Formula & Symmetry & Theory & Modulus of rigidity [GPa] \\
\hline
YMg2Pt & I41md & ML-r²SCAN & 28.3 \\
Sc$_{4}$Co$_{3}$Si$_{5}$Mo$_{3}$ & Pmm2 & ML-r²SCAN & 95 \\
Ba$_{3}$Al$_{6}$N$_{8}$ & Pbam & ML-r²SCAN & 75 \\
Cr$_{2}$Ni$_{2}$C & R$\bar{3}$m & ML-r²SCAN & 92 \\